Machine-learning estimates, not calculations

## m-HfO2, O-I pair (O_i–I_O)
estimated hybrid DFT (HSE06) results
binding energy for neutral defects (positive means attraction): 3.54 eV

## HfZrO4 (Pc), Fe on Hf's site next to interstitial Na, an ordered alloy
ML-estimated hybrid DFT (HSE06) results
binding energy for Fe_Hf^{×} + Na_i^{•} ⇌ (Fe_Hf–Na_i)^{•} (positive means attraction): 0.4 eV